- CaHf4N6 (Cmcm): ML-r2SCAN shifted to the HSE06 gap refractive index at 589 nm 3.04
- Ga2Te5 (I4/m): ML-r2SCAN+rVV10 shifted to the HSE06 gap refractive index at 589 nm 4.88
- CaNiAs4O12 (C2/c): ML-r2SCAN+U shifted to the HSE06 gap refractive index at 589 nm 1.81
- monoclinic BiBS₃O₉ (P2₁/c): ML-r2SCAN shifted to the HSE06 gap with spin–orbit coupling refractive index at 589 nm 1.93
- monoclinic Y₂AlTeHSeBr₆ (P2₁): ML-r2SCAN shifted to the HSE06 gap refractive index at 589 nm 2.18
- cubic Te₃GeO₄F₆ (Fm3̄m): ML-r2SCAN shifted to the HSE06 gap refractive index at 589 nm 1.87
- monoclinic Bi₄MnO₇ (C2/m): ML-r2SCAN shifted to the HSE06 gap refractive index at 589 nm 2.51
- N8H8O (P21/c): ML-r2SCAN+rVV10 shifted to the HSE06 gap refractive index at 589 nm 1.66